Estimated by a model fitted to DFT

[estimated r²SCAN+rVV10] P4132 Ta3Al2C(110) on Pa-3 MgTe2(110) (remark: this method failed a lab check: work of separation): work of separation = 2.35 J/m²